| crystal | space group | functional | remark | result |
|---|---|---|---|---|
| (110)-oriented CsHF2 surface | Pnnm | ML-r2SCAN | - | filled surface states above valence top 0.194 eV |
| Y5CoBi2 | Pbam | ML-r²SCAN+rVV10 | - | resistivity times mean free path along worst axis 86 ×10⁻¹⁶ Ω m² |
| Sc5Al3O12 | Cm | ML-HSE06 | - | predicted band gap with spin-orbit coupling 5.67 eV |
| NiGa2Al6 | P-62m | ML-r2SCAN | probably metallic, and in good metals electrons carry most of the heat | minimum lattice thermal conductivity 1.13 W/(m K) |
| Sr2Ca4S3O3 | Pmn21 | ML-r²SCAN+rVV10 and r²SCAN | - | largest thickness coupling k2 1.02 % |
| NaGaH4 | P42/nmc | ML-r2SCAN | - | predicted gap slope with log volume 0.94 eV |
| Al18S38Te44 glass | - | ML-r²SCAN+rVV10 | a learned potential made the glass | mean coordination 2.8 |
| Hf2GeSb3 | I-43m | ML-r²SCAN+rVV10 | - | reflectance (550 nm) 50.5 % |
| Sr2AuSi3 | Fmmm | ML-r2SCAN | - | elastic constant (C12) 18 GPa |
| F-43m ZnS(110) on Fm-3m Rb2TeCl6(110) | - | ML-r²SCAN+rVV10 | - | interface dipole 1.08 eV |
| LiPO3 | P21/c | ML-r²SCAN shifted to the HSE06 gap | - | refractive index at 589 nm 1.53 |
| SnCu5 | Cmcm | ML-r2SCAN | - | net moment 0.000 μB per atom |